Estimated by a model fitted to DFT

* 4H-SiC (P63mc), Sc on Si's site next to interstitial Cl: ML-HSE06 complex binding energy for total charge -2 0.29 eV
* rhombohedral LaAlO3 (R-3c), Re-on-La substitution and Y on the Al sublattice side by side: ML-predicted HSE06 (remark: shallow levels aren't counted) -1/-2 level, VBM-referenced 5.02 eV
* SiGe, ordered as zinc blende (the real alloy is random), complex of C at a site normally held by Si and N at an interstitial site at nearest-neighbour separation: estimated HSE06 (remark: shallow levels aren't counted) depth of the +1/0 level below the CBM 0.91 eV
* monoclinic HfO2 (P21/c), Ti_Hf-Mn_i pair: ML-HSE06 fixed-charge binding energy (q = +1) 0.63 eV
* monoclinic ZrO2, nearest-neighbor pair of a vacant zirconium site and silver replacing a zirconium atom: ML-predicted HSE06 pair binding energy (Ag_Zr(-3) + v_Zr(-2) → Ag_Zr–v_Zr(-5)) 0.03 eV
* HfZrO4 (Pc), interstitial lithium beside lanthanum in place of one hafnium atom, an ordered alloy: estimated HSE06 (remark: shallow levels aren't counted) -2/-3 transition level relative to the CBM (downward) 0.05 eV
* wurtzite GaN (P63mc), N_i interstitial beside a lutetium atom occupying a gallium site: ML-HSE06 defect-pair binding energy for Lu_Ga(0) + N_i(+3) → Lu_Ga–N_i(+3) 0.21 eV
* quartz-type GeO2, La occupying one Ge site adjacent to the Ge_i defect: ML-estimated HSE06 (remark: shallow levels aren't counted) +1/-1 transition level relative to the CBM (downward) 0.74 eV
* MgO (Fm-3m), interstitial Li atom and the B_Mg substitutional defect side by side: ML-HSE06 (remark: shallow levels aren't counted) thermodynamic charge transition level (+1/0) from the valence band 5.41 eV
* orthorhombic Si2N2O, As on Si's site next to interstitial F: estimated HSE06 neutral-state association energy 4.51 eV
* α-quartz SiO2, Zn on Si's site next to interstitial Na: estimated HSE06 binding energy associated with Zn_Si(-1) + Na_i(+1) → Zn_Si–Na_i(0) 1.64 eV
* θ-Al2O3, Sb occupying one Al site as a nearest neighbour of the N_i defect: surrogate HSE06 energy lowering upon pairing, Sb_Al(+2) + N_i(0) → Sb_Al–N_i(+2) 0.02 eV